Within ML-r2SCAN+rVV10 with HSE06 band edges, Fm-3m K2Te(111) on Fd-3m Si(110), fit 2 is found to have a VBO (film relative to the substrate) of -0.42 eV.
Within ML-r2SCAN+rVV10 with HSE06 band edges, RbCl(110) [Fm-3m] grown on MgI2(0001) [P-3m1] is found to have a VBO (film relative to the substrate) of -0.39 eV.
F-43m InP(110) on R-3m NaLuS2(10-11) was studied in ML-r2SCAN+rVV10 with HSE06 band edges, where its VBO (film relative to the substrate) equals 1.01 eV.
Within ML-r2SCAN+rVV10 with HSE06 band edges, LiI(110) [Fm-3m] grown on CuAlS2(110) [I-42d] is found to have a VBO (film relative to the substrate) of -0.89 eV.
Within ML-r2SCAN+rVV10 with HSE06 band edges, ZnSe(111)A [F-43m] grown on BAs(110) [F-43m] is found to have a VBO (film relative to the substrate) of -1.02 eV.
Fm-3m LiCl(100) on R-3m RbDyO2(0001) was studied in ML-r2SCAN+rVV10 with HSE06 band edges (remark: 4f levels left out), where its VBO (film relative to the substrate) equals -5.57 eV.
Within ML-r2SCAN+rVV10 with HSE06 band edges, GaAs(110) [F-43m] grown on La2SiO5(10-1) [P2_1/c] is found to have a VBO (film relative to the substrate) of 3.15 eV.
MoS2(0001) [P6_3/mmc] grown on Tm2O2S(0001) [P-3m1] was studied in ML-r2SCAN+rVV10 with HSE06 band edges (remark: 4f levels left out), where its VBO (film relative to the substrate) equals 0.26 eV.
BN(100) [F-43m] grown on ZnSiAs2(110) [I-42d] was studied in ML-r2SCAN+rVV10 with HSE06 band edges, where its VBO (film relative to the substrate) equals -1.99 eV.
Within ML-r2SCAN+rVV10 with HSE06 band edges, YOF(0001) [R-3m] grown on MoTe2(0001) [P6_3/mmc] is found to have a VBO (film relative to the substrate) of -2.39 eV.
P-3m1 Sm2O2S(0001) on Fm-3m PbSe(111) was studied in ML-r2SCAN+rVV10 with HSE06 band edges (remark: 4f levels left out), where its VBO (film relative to the substrate) equals -1.85 eV.
Fm-3m SrSe(100) on P-3m1 Ge2Sb2Te5(0001) was studied in ML-r2SCAN+rVV10 with HSE06 band edges, where its VBO (film relative to the substrate) equals -0.48 eV.
RbI(110) [Fm-3m] grown on AlAs(110) [F-43m] was studied in ML-r2SCAN+rVV10 with HSE06 band edges, where its VBO (film relative to the substrate) equals -1.68 eV.
YNiSb(100) [F-43m] grown on InTaO4(11-1) [P2/c] was studied in ML-r2SCAN+rVV10 with HSE06 band edges, where its VBO (film relative to the substrate) equals 4.23 eV.
CaO(100) [Fm-3m] grown on Ca2Ge(100) [Pnma], coincidence cell 2 was studied in ML-r2SCAN+rVV10 with HSE06 band edges, where its VBO (film relative to the substrate) equals -3.81 eV.
Within ML-r2SCAN+rVV10 with HSE06 band edges, ScNbO4(110) [P2/c] grown on SiB3(010) [Imma] is found to have a VBO (film relative to the substrate) of -3.19 eV.
R-3m KSmS2(0001) on R-3m NiBr2(0001) was studied in ML-r2SCAN+rVV10 with HSE06 band edges (remark: 4f levels left out), where its VBO (film relative to the substrate) equals 2.05 eV.
KAgO(110) [I4/mmm] grown on CaMg2Bi2(0001) [P-3m1], coincidence cell 2 was studied in ML-r2SCAN+rVV10 with HSE06 band edges, where its VBO (film relative to the substrate) equals -3.09 eV.
Within ML-r2SCAN+rVV10 with HSE06 band edges, P4/nmm BiOF(001) on Fd-3m Si(100), fit 2 is found to have a VBO (film relative to the substrate) of -3.38 eV.
AlF3(0001) [R-3c] grown on Si2N2O(010) [Cmc2_1] was studied in ML-r2SCAN+rVV10 with HSE06 band edges, where its VBO (film relative to the substrate) equals -4.46 eV.
Within ML-r2SCAN+rVV10 with HSE06 band edges, Pbam Ca2SnO4(010) on P-4m2 AlInAs2(112) [zincblende (110)] is found to have a VBO (film relative to the substrate) of -2.74 eV.
Within ML-r2SCAN+rVV10 with HSE06 band edges, BeO(0001)A [P6_3mc] grown on Na2O(110) [Fm-3m] is found to have a VBO (film relative to the substrate) of -1.42 eV.
Within ML-r2SCAN+rVV10 with HSE06 band edges, WS2(0001) [P6_3/mmc] grown on InGaSb2(100) [P-4m2] [zincblende (110)] is found to have a VBO (film relative to the substrate) of -0.89 eV.
Within ML-r2SCAN+rVV10 with HSE06 band edges, Pb2ZrTiO6(100) [I4mm] [perovskite (110)] grown on SrS2(001) [I4/mcm] is found to have a VBO (film relative to the substrate) of -1.54 eV.
Mg2GeO4(110) [Fd-3m] grown on CaSc2O4(001) [Pnma], coincidence cell 2 was studied in ML-r2SCAN+rVV10 with HSE06 band edges, where its VBO (film relative to the substrate) equals -0.92 eV.
Within ML-r2SCAN+rVV10 with HSE06 band edges, YScO3(100) [Pnma] grown on PbI2(0001) [P6_3mc] [4H polytype], coincidence cell 2 is found to have a VBO (film relative to the substrate) of -0.51 eV.
Bi4Ge3O12(110) [I-43d] grown on Si3N4(0001) [P6_3/m] was studied in ML-r2SCAN+rVV10 with HSE06 band edges, where its VBO (film relative to the substrate) equals -1.42 eV.
RbLuS2(0001) [R-3m] grown on La2Pd2O5(110) [P4_2/m] was studied in ML-r2SCAN+rVV10 with HSE06 band edges, where its VBO (film relative to the substrate) equals 0.29 eV.
Sr4P2O(001) [I4/mmm] grown on Sr2ZnN2(110) [I4/mmm] was studied in ML-r2SCAN+rVV10 with HSE06 band edges, where its VBO (film relative to the substrate) equals 0.46 eV.
Lu2O3(110) [Ia-3] grown on InF3(01-12) [R-3c] was studied in ML-r2SCAN+rVV10 with HSE06 band edges, where its VBO (film relative to the substrate) equals 3.43 eV.
Pca21 ZrO2(100) on F-43m SiC(110) was studied in ML-r2SCAN+rVV10 with HSE06 band edges, where its VBO (film relative to the substrate) equals -2.52 eV.
Within ML-r2SCAN+rVV10 with HSE06 band edges, NaBr(100) [Fm-3m] grown on BiPO4(0001) [P3_121] is found to have a VBO (film relative to the substrate) of 0.85 eV.